ML estimates for known or invented materials

ML-r²SCAN run on non-crystalline tantalum hafnium boron oxide (Hf/(Ta+Hf+B) = 0.23, B/(Ta+Hf+B) = 0.18) (remark: a learned potential made the glass) finished: static dielectric constant ε_0 = 15
ML-r2SCAN with HSE06's shift run on non-crystalline indium silicon tin gallium oxide (Si/(In+Si+Sn+Ga) = 0.3, Sn/(In+Si+Sn+Ga) = 0.25, Ga/(In+Si+Sn+Ga) = 0.08) (remark: a learned potential made the glass; this method failed a lab check) finished: estimated Tauc gap = 3.1 eV
ML-r2SCAN+rVV10 with HSE06 band edges run on AgAlS₂ (101) [I4̄2d] covered by TiSi₂ (001) [Fddd] (remark: this method failed a lab check) finished: electron Schottky barrier = 1.3 eV
ML-r²SCAN run on Ga₄Ir₅NiTm in Pmmn, #59 finished: unscreened plasma frequency ω_p from the r²SCAN functional = 3.5 eV
ML-HSE run on LiNiIrF6 in P42nm finished: high-frequency dielectric constant ε_∞ = 2.5
ML-r²SCAN run on BiRh₂Si₃ in P1, #1 finished: incompressibility = 135 GPa
ML-GGA-PBEsol run on CGaTm₃ in Pm3̄m, #221, (100) facet finished: work function φ = 3.3 eV
ML-r²SCAN run on AgAl₂PS₂ in I4̄m2, #119 finished: clamped-ion permittivity ε_∞ computed with the r2SCAN functional = 5.9
ML-r2SCANh run on Ag8Ga7AlSe8O8 in P-1 finished: E_f = -1.1 eV/atom
ML-r²SCAN run on SrY₃ in Pmm2, #25 finished: unscreened plasma frequency = 1.6 eV
ML-r2SCAN+rVV10 with HSE06 band edges run on Si₃N₄ (101̄0) [P6₃/m] covered by MoO₂ (010) [P2₁/c] (remark: this method failed a lab check) finished: electron Schottky barrier = 4.2 eV
ML-r2SCAN+rVV10 run on amorphous Ta91Ba6Nb3 oxide (remark: a learned potential made the glass) finished: elastic modulus = 87 GPa